NbCrN/diamond(111) metal-semiconductor junction by ML-r²SCAN with HSE06 band edges (remark: this method failed a lab check) -> electron barrier height 4.2 eV
glassy GeSbS (atomic ratio Ge:Sb:S = 29:20:51) by an ML model of a learned potential -> mass per unit volume 3.8 g cm⁻³
Bi2Se3 (dibismuth triselenide) (#62), nitrogen on the selenium site (NSe) by an ML model of the study of a defect (r²SCAN+rVV10, against HSE06's band edges) (remark: further charges may be stable) -> energy of formation of the defect with the Fermi energy at the gap centre, in the growth limit that favours it 2.9 eV
(0001)-oriented LiNaS2 surface (#166) by ML-r²SCAN+rVV10 -> IP 3.2 eV